AgPa3O8 (P-3m1)
functional: ML-r2SCAN+rVV10, without spin-orbit coupling, over all directions
m_e*: 5.9 m0

In₀.₂₅Ga₀.₇₅As₀.₂₅Sb₀.₇₅/InAs heterojunction on a (110) Si₀.₇₅Ge₀.₂₅ substrate
functional: ML-HSE06 + spin-orbit coupling
remark: this method failed a lab check
valence-band edge of the first layer above that of the second layer: 0.65 eV

Ti (Pm-3n), dilute Pd solute
functional: ML-DFT-r2SCAN
enthalpy of solution from the pure element: -1.40 eV

film of LaPt₂ on O-terminated diamond(100)
functional: ML-r2SCAN with HSE06 band edges
remark: this method failed a lab check
electron barrier height: 4.08 eV

Mg₀.₁₂₅Cd₀.₁₂₅Zn₀.₇₅O/Mg₀.₃₇₅Cd₀.₂₅Zn₀.₃₇₅O heterojunction on a (0001) In₀.₃₁₂₅Ga₀.₆₈₇₅N substrate
functional: ML-HSE06 + spin-orbit coupling
remark: this method failed a lab check
valence-band edge of the first layer above that of the second layer: 0.20 eV

B₂Cu₂S₃Te (C2)
functional: ML-DFT-r2SCAN
K_0: 104 GPa

crystalline Re₃Bi/a-HfO₂ gate stack, interfacial oxygen 4.5 nm⁻²
functional: ML-DFT-r2SCAN
remark: a learned potential made the glass; this method failed a lab check
effective work function: 4.81 eV

MgIn2SnN4 (Pmn21)
functional: ML-evGW0
estimated band gap: 1.74 eV

melt-quenched amorphous SiAlOxNy (Si:Al = 70:30, O:N = 90:10)
functional: an ML model of a learned potential
density ρ: 2.44 g cm⁻³

film of V₃Pd on 4H-SiC(0001)
functional: ML-r2SCAN with HSE06 band edges
remark: this method failed a lab check
electron barrier height: 0.97 eV

PbHf₀.₇₅Sn₀.₂₅O₃/Ba₀.₅Sr₀.₅HfO₃ heterojunction on a (001) SrSnO₃ substrate
functional: an ML model of a dielectric-dependent hybrid + spin-orbit coupling
remark: this method failed a lab check
valence-band edge of the first layer above that of the second layer: 1.15 eV

Sr₂Nb₂O₇ (strontium pyroniobate) (C2/m), absolute temperature 300 K
functional: ML-DFT-r2SCAN
lattice contribution to thermal conductivity in the isotopically pure limit: 3.5 W/mK

LiNiO2 (C2/m)
functional: ML-r2SCAN+U
remark: without LO-TO splitting
highest optical phonon frequency at Γ: 619 cm⁻¹

W3HfB4 (Imm2)
functional: ML-DFT-r2SCAN
K_0: 320 GPa

CoMnS₃ (112̄0) (R3c)
functional: ML-DFT-r2SCAN
ionization potential: 5.79 eV

K2NaLuP2 (Ibam), (100) surface
functional: ML-r2SCAN+rVV10
surface energy per unit area: 0.53 J m⁻²